Within ML-r2SCAN+rVV10 with HSE06 band edges, the ZrC (100)/1L-h-BN contact (remark: this method failed a lab check) is found to have an electron barrier of 2.40 eV.
Within ML-r2SCAN+rVV10 with HSE06 band edges, the NiSi₂ (110)/1L-PdSe₂ contact (remark: this method failed a lab check) is found to have an electron barrier of 0.96 eV.
Within ML-r2SCAN+rVV10 with HSE06 band edges, monolayer GaSe on Sn(100) (remark: this method failed a lab check) is found to have an electron barrier of 0.86 eV.
Within ML-r2SCAN+rVV10 with HSE06 band edges, the Cu (100)/1L-HfS₂ contact (remark: this method failed a lab check) is found to have an electron barrier of 0.29 eV.